1. 1L-MoSi2N4 on a NbC(100) electrode: ML-r2SCAN+rVV10 work of separation without relaxation 0.5 J m-2
2. Pt2ZnIn (I4/mmm), diffusion of interstitial zinc, path: the easiest: ML-r2SCAN on a learned potential's paths activation barrier for hopping 0.4 eV
3. Cr4WO12 (C2/c): ML-r2SCAN+U and HSE06 ε(0) 11
4. W(110) deposited on PbO(001): ML-r2SCAN+rVV10 (remark: this method failed a lab check) work of separation W_sep 1.1 J m-2
5. Sc2Co5SnSi2 (C2/m): ML-r2SCAN meta-GGA Drude plasma frequency calculated with r2SCAN 2.3 eV
6. MgBe2Al4Si9C13 (R3m): ML-r2SCAN meta-GGA κ_L (avg., isotopically pure, 300 K, r2SCAN-BTE) 78 W/(m K)
7. Mg2TaZn4Sb2N9 (P-1): ML-r2SCAN, quasi-harmonic to first order r2SCAN-calculated average linear thermal expansivity at T = 300 K 5 ×10⁻⁶ K⁻¹
8. Nb(110) on LiNbO3(11−20) (lithium niobate structure): ML-r2SCAN+rVV10 with HSE06 band edges electron injection barrier 0.8 eV
9. ordered Ba1.5Ca0.5Pt (Cmmm): ML-r2SCAN meta-GGA heat of formation -0.6 eV per atom
10. Co3Ni8Pt4 (Cmmm): ML-r2SCAN meta-GGA modulus of elasticity in shear 98 GPa
11. Sn3Si23(2 1 0) slab (Pm-3n): ML-r2SCAN meta-GGA vacuum work function 4.6 eV
12. TaHf5(0 1 0) slab (Cmmm): ML-r2SCAN meta-GGA γ_surf 1.9 J m-2